formula, symmetry, method, ideal solar cell efficiency for a 0.5 μm thick absorber with direct absorption only [%]
monoclinic H₈IBrN₂, C2/m, ML-r2SCAN+rVV10 shifted to the HSE06 gap, 0.0